ML estimates.

When As₄₀Ge₂₅Se₃₅ glass is calculated with ML-r2SCAN with HSE06's shift (remark: a learned potential made the glass; this method failed a lab check), the estimated Tauc gap is 1.1 eV.

We ran ML-r²SCAN on orthorhombic ScTi₁₆Si₇ (Cmme) and found that its shear modulus is 82 GPa.

We ran ML-r²SCAN on hexagonal Mo₆AlSn (P-6m2) and found that its bulk modulus is 227 GPa.

When a Nb₂Se contact to ZnO(10-10) is calculated with ML-r²SCAN, the interface energy is -0.4 J/m².